A fitted model's guesses.

## Y₆Ge₉PdRh₂ (R-3m, No. 166)
ML-r2SCAN results
intraband plasma frequency: 2.90 eV

## PdPt₃Se₈ (P2/c, No. 13)
ML-r2SCAN results
intraband plasma frequency: 1.56 eV

## Pd₃V₂Zn (P4/mmm, No. 123)
ML-r2SCAN results
intraband plasma frequency: 3.26 eV

## Mg₄Mn₃Ga₃ (Im-3, No. 204)
ML-r2SCAN results
intraband plasma frequency: 2.92 eV

## BaNi₅Ga₃ (Pmm2, No. 25)
ML-r2SCAN results
intraband plasma frequency: 2.99 eV

## Sc₃Bi (P-3m1, No. 164)
ML-r2SCAN results
intraband plasma frequency: 2.19 eV

## ordered Ta₀.₈Nb₀.₂Mn (P4/mmm, No. 123)
ML-r2SCAN results
intraband plasma frequency: 4.26 eV

## CrMn₂Fe₄ (P1, No. 1)
ML-r2SCAN results
intraband plasma frequency: 2.56 eV